Surrogate-model predictions

- Cr(100)/PrOCl(001): ML-estimated r²SCAN+rVV10 (remark: this method failed a lab check: work of separation) ideal work of separation 0.5 J m-2
- Ta₅Si₃(110)/TiTe₂(0001): ML-estimated r²SCAN+rVV10 ideal work of separation 1.8 J m-2
- ZnPdF₆(0001)/Ba₃P₂O₈(0001): ML-estimated r²SCAN+rVV10 ideal work of separation 0.8 J m-2
- Au(100)/AlSb(100): ML-estimated r²SCAN+rVV10 (remark: this method failed a lab check: work of separation) ideal work of separation 1.9 J m-2
- Cr(100)/MgIn₂S₄(100): ML-estimated r²SCAN+rVV10 (remark: this method failed a lab check: work of separation) ideal work of separation 2 J m-2
- Pm-3m TmIn3(110) on Fm-3m MnO(100): ML-estimated r²SCAN+rVV10 (remark: this method failed a lab check: work of separation) ideal work of separation 1.2 J m-2
- trigonal La₂O₃(0001)/ScAl₃C₃(0001): ML-estimated r²SCAN+rVV10 ideal work of separation 1.8 J m-2
- CuAl(001)/PbF₂(110): ML-estimated r²SCAN+rVV10 (remark: this method failed a lab check: work of separation) ideal work of separation 1 J m-2
- Nb₂C(100)/CaTi₂O₄(010): ML-estimated r²SCAN+rVV10 ideal work of separation 2.8 J m-2
- Pm-3m TbZn(100) on P63/mmc Na3Sb(0001): ML-estimated r²SCAN+rVV10 (remark: this method failed a lab check: work of separation) ideal work of separation 1 J m-2
- TiN(100)/Cs₂GeF₆(110): ML-estimated r²SCAN+rVV10 (remark: this method failed a lab check: work of separation) ideal work of separation 0.6 J m-2
- La₂O₂Te(103)/NaI(110): ML-estimated r²SCAN+rVV10 ideal work of separation 0.4 J m-2
- TaSi₂(0001)/PtSn₂(111): ML-estimated r²SCAN+rVV10 ideal work of separation 2 J m-2
- CdZnTe₂(112) [zincblende (110)]/TiO₂(110) [P4₂/mnm]: ML-estimated r²SCAN+rVV10 ideal work of separation 0.6 J m-2
- α-W(110)/YGa₂(10-11): ML-estimated r²SCAN+rVV10 ideal work of separation 3.4 J m-2
- HoS(100)/HfN(100): ML-estimated r²SCAN+rVV10 ideal work of separation 1.4 J m-2